Al₅La in I-4m2 / ML-r2SCAN+rVV10 / bulk modulus: 74 GPa
Nb₈AlGa₇O₃₂ in Cm / ML-r2SCAN meta-GGA / bulk modulus: 168 GPa
Zn₆MgLa₂ in P-3m1 / ML-r2SCAN meta-GGA / bulk modulus: 63 GPa
Tl4In6Te7Au9 in R-3m / ML-r2SCAN+rVV10 / bulk modulus: 46.0 GPa